Estimates for ideal, clean interfaces

I4/m Ti5Te4(100) on Fm-3m ScB12(110); ML-predicted r2SCAN+rVV10; W_sep 1.48 J/m2
hexagonal Hf(0001) grown on hexagonal AlB2(0001); ML-predicted r2SCAN+rVV10; W_sep 5.77 J/m2
cuprite Cu2O(110) grown on monoclinic Cu2GeS3(010); ML-predicted r2SCAN+rVV10; W_sep 1.22 J/m2
ZnF2(110)–W(110) interface; ML-predicted r2SCAN+rVV10 (remark: this method failed a lab check: a work of adhesion's change between two substrates); W_sep 0.93 J/m2
F-43m AlP(110) on R-3m GaGeTe(0001); ML-predicted r2SCAN+rVV10; W_sep 0.21 J/m2
cubic YZn(100) grown on rhombohedral PdCoO2(01-15); ML-predicted r2SCAN+rVV10; W_sep 4.61 J/m2
cubic ZrN(100) grown on HfO2(010) (Pbca); ML-predicted r2SCAN+rVV10 (remark: this method failed a lab check: work of separation); W_sep 1.95 J/m2
RuAl(110) on LiF(110) (rock salt structure); ML-predicted r2SCAN+rVV10 (remark: this method failed a lab check: a work of adhesion's change between two substrates); W_sep 0.69 J/m2